Calculated results with some random noise added

Within approximate HSE06, a single N atom replacing O next to a vacant O site in zircon, ZrSiO4 (remark: N_O–v_O(+4) may not be converged) is found to have a +4/+3 level relative to the VBM of 0.52 eV.
Within approximate HSE06, the +2 state of interstitially diffusing Ni in BeO [P63mc] (wurtzite, unpaired electrons: 2) is found to have a migration barrier (within the (0 0 1) plane) of 1.01 eV.
Within approximate HSE06, Ti on Hf's site next to Y on Hf's site in HfO2 [Pca21] is found to have a defect-pair binding energy for Ti_Hf(-1) + Y_Hf(-1) → Ti_Hf–Y_Hf(-2) of -0.09 eV.
The first-neighbour pair formed by a vacant O site and a vacancy left by a missing La atom in hexagonal La2O3 was studied in approximate HSE06 (remark: the host may rearrange around v_La–v_O(0); the host may rearrange around v_La(0)), where its binding energy (positive if they attract) (between neutral defects) equals 6.15 eV.